Estimates, from a fitted model

For each compound: ML-estimated mean atomic volume [Å³]; ML-estimated heat of formation [eV/atom]
Th₃Se₄, 25.7 -1.90
K2U2Cu4Se7, 24.3 -1.07
PuSi0.08Pt2.92, 17.34 -0.84
Ru3Si2U, 15.25 -0.69
Pm-3m RbThO3, 18.03 -3.22
Cs₂KHfTh₆N₆, 22.2 -1.32
P2₁/c Na₃K₅ThTe₁₂, 36.5 -0.92
Rb₄U₃Sn₄O₁₇, 16.21 -2.59
Tb0.2U2.8Fe2Si7, 16.49 -0.51
Th₂H₄S₃O₁₅, 12.04 -2.13
ThMo, 23.6 -0.04
KMgPa₃S₉, 23.8 -1.78
Na₂UPd₃Se₆, 22.7 -0.86